Surrogate-model predictions

estimated r2SCAN+rVV10 gives a Zn2SnO4(001) [Imma] [spinel (100)]/LiAlGe(110) [F-43m] junction a W_sep of 1.7 J/m^2.

estimated r2SCAN+rVV10 gives a NbP(001) [I41md]/BaMg2Sb2(0001) [P-3m1] junction (remark: this method failed a lab check: work of separation) a W_sep of 2 J/m^2.

estimated r2SCAN+rVV10 predicts that a Pt(111) [Fm-3m]/CsO(010) [Immm] junction (remark: this method failed a lab check: work of separation) has a W_sep of 0.9 J/m^2.

estimated r2SCAN+rVV10 predicts that a Ta(100) [Im-3m]/BiGaO3(001) [Pcca] junction (remark: this method failed a lab check: work of separation) has a W_sep of 2.5 J/m^2.

estimated r2SCAN+rVV10 predicts that P-4m2 Ga2AsP(100) [zincblende (110)] on Cc Ga2Se3(010) has a W_sep of 1.4 J/m^2.

estimated r2SCAN+rVV10 gives a PtIn2(111) [Fm-3m]/TaNi2(001) [I4/mmm] junction a W_sep of 2.7 J/m^2.

estimated r2SCAN+rVV10 gives a Cr3Si(100) [Pm-3n]/Li(100) [Im-3m] junction a W_sep of 2.1 J/m^2.

estimated r2SCAN+rVV10 gives a Th3N4(0001) [R-3m]/LaCuOS(001) [P4/nmm] junction a W_sep of 1.4 J/m^2.

estimated r2SCAN+rVV10 gives a NiSb(0001) [P63/mmc]/W(110) [Im-3m] junction a W_sep of 4.3 J/m^2.

estimated r2SCAN+rVV10 predicts that a PdCu3(100) [Pm-3m]/Ta2C(0001) [P-3m1] junction has a W_sep of 4.8 J/m^2.

estimated r2SCAN+rVV10 gives I4/mmm MoSi2(001) on P3121 IrGe4(0001) a W_sep of 2.6 J/m^2.

estimated r2SCAN+rVV10 predicts that an AgCd2GaS4(100) [Pmn21]/CoF2(100) [P42/mnm] junction has a W_sep of 0.6 J/m^2.

estimated r2SCAN+rVV10 predicts that I-4 ZnIn2Te4(100) on I-42m Cu2HgSiTe4(001) has a W_sep of 0.5 J/m^2.

estimated r2SCAN+rVV10 gives C2/c YNbO4(010) on R-3m Bi2Te3(0001) a W_sep of 0.3 J/m^2.

estimated r2SCAN+rVV10 gives a Tm(10-11) [P63/mmc]/W(110) [Im-3m] junction a W_sep of 3.7 J/m^2.

estimated r2SCAN+rVV10 gives an IrO2(110) [P42/mnm]/HfIr3(100) [Pm-3m] junction a W_sep of 4 J/m^2.